# A fitted model's guesses for possibly hypothetical materials

ML-r²SCAN with spin–orbit coupling run on monoclinic Cu₂HfZrO₆ [P2₁/c, #14] finished: conduction spin splitting = 0.0 meV